Predictions of a model fitted to DFT for known or invented materials (not calculations):

Formula & Theory & Remark & Energy of formation ΔE$_{f}$ [eV atom⁻¹] \\
\hline
silicon tin zinc aluminum oxide glass (Si$_{0.77}$Sn$_{0.12}$Zn$_{0.08}$Al$_{0.03}$O$_{1.905}$) & ML-r²SCAN+rVV10 & a learned potential made the glass & -2.71 \\
amorphous As19Sb3Se78 & ML-r²SCAN+rVV10 & a learned potential made the glass & 0.02 \\
gallium aluminum tantalum oxide glass (Al/(Ga+Al+Ta) = 0.19, Ta/(Ga+Al+Ta) = 0.19) & ML-r²SCAN+rVV10 & a learned potential made the glass & -2.45 \\
amorphous Zn84Sn16 oxide & ML-r²SCAN+rVV10 & a learned potential made the glass & -1.59 \\
B-N glass (28 at.% N, balance B, density 2.414 g/cm³) & ML-r²SCAN+rVV10 & a learned potential made the glass & -0.37 \\
amorphous Ge41Sb16Te33Se10 & ML-r²SCAN+rVV10 & a learned potential made the glass & 0.05 \\
amorphous Fe78W15P7 & ML-r2SCAN & a learned potential made the glass & 0.16 \\
amorphous Nb66N14H13B7 at 2.011 g/cm³ & ML-r²SCAN+rVV10 & a learned potential made the glass & -0.32 \\
ITZO glass (In:Zn:Sn = 57:38:5) & ML-r²SCAN+rVV10 & a learned potential made the glass & -1.69 \\
boron aluminum hafnium oxide glass (Al/(B+Al+Hf) = 0.24, Hf/(B+Al+Hf) = 0.13) & ML-r²SCAN+rVV10 & a learned potential made the glass & -2.86 \\
amorphous Si59Sn41 oxide & ML-r²SCAN+rVV10 & a learned potential made the glass & -2.40 \\
amorphous Zn12Zr3Se85 & ML-r²SCAN+rVV10 & a learned potential made the glass & -0.13 \\
Si-O glass (22 at.% O, balance Si, density 2.385 g/cm³) & ML-r²SCAN+rVV10 & a learned potential made the glass & -0.59 \\
silicon calcium indium oxide glass (Ca/(Si+Ca+In) = 0.32, In/(Si+Ca+In) = 0.15) & ML-r²SCAN+rVV10 & a learned potential made the glass & -2.94 \\
Se-Sb-Ga glass (18 at.% Sb and 15 at.% Ga, balance Se) & ML-r²SCAN+rVV10 & a learned potential made the glass & -0.28 \\
Ge-C-Cu glass (32 at.% C and 19 at.% Cu, balance Ge) & ML-r2SCAN & a learned potential made the glass & 0.37 \\
amorphous Mg40W26Zr15Al19 & ML-r2SCAN & a learned potential made the glass & 0.15 \\
zinc boron strontium silicon oxide glass (B/(Zn+B+Sr+Si) = 0.27, Sr/(Zn+B+Sr+Si) = 0.17, Si/(Zn+B+Sr+Si) = 0.03) & ML-r²SCAN+rVV10 & a learned potential made the glass & -2.23 \\
SiC$_{0.057}$N$_{0.092}$ glass (density 2.320 g/cm³) & ML-r²SCAN+rVV10 & a learned potential made the glass & 0.15 \\
amorphous Zr54Ta24Ni22 oxide & ML-r²SCAN+rVV10 & a learned potential made the glass & -3.23 \\
magnesium silicon hafnium germanium oxide glass (Si/(Mg+Si+Hf+Ge) = 0.28, Hf/(Mg+Si+Hf+Ge) = 0.19, Ge/(Mg+Si+Hf+Ge) = 0.07) & ML-r²SCAN+rVV10 & a learned potential made the glass & -3.05 \\
hafnium zirconium aluminum oxide glass (Zr/(Hf+Zr+Al) = 0.27, Al/(Hf+Zr+Al) = 0.1) & ML-r²SCAN+rVV10 & a learned potential made the glass & -3.67 \\
P-Si-N-H glass (23 at.% Si, 20 at.% N and 11 at.% H, balance P, density 2.996 g/cm³) & ML-r²SCAN+rVV10 & a learned potential made the glass & -0.17 \\
Si-Fe-Ti-C glass (23 at.% Fe, 20 at.% Ti and 13 at.% C, balance Si, density 2.808 g/cm³) & ML-r²SCAN+rVV10 & a learned potential made the glass & 0.03 \\
amorphous Ge63Te11Se20S6 & ML-r²SCAN+rVV10 & a learned potential made the glass & 0.02 \\
lanthanum silicon oxide glass (Si/(La+Si) = 0.49) & ML-r²SCAN+rVV10 & a learned potential made the glass & -3.45 \\
Sb-Nb-S glass (35 at.% Nb and 29 at.% S, balance Sb) & ML-r²SCAN+rVV10 & a learned potential made the glass & -0.41 \\
amorphous Si56Zr17Al14Na13 oxide & ML-r²SCAN+rVV10 & a learned potential made the glass & -3.06 \\
Co-Ni-B glass (35 at.% Ni and 25 at.% B, balance Co) & ML-r2SCAN & a learned potential made the glass & -0.02 \\
As-Al-Se-Ba glass (31 at.% Al, 22 at.% Se and 8 at.% Ba, balance As) & ML-r²SCAN+rVV10 & a learned potential made the glass & -0.78 \\
amorphous Al52Sc21Hf16Si11 oxynitride with 50% N & ML-r²SCAN+rVV10 & a learned potential made the glass & -2.39 \\
gallium zinc indium silicon oxide glass (Zn/(Ga+Zn+In+Si) = 0.16, In/(Ga+Zn+In+Si) = 0.08, Si/(Ga+Zn+In+Si) = 0.08) & ML-r²SCAN+rVV10 & a learned potential made the glass & -2.02 \\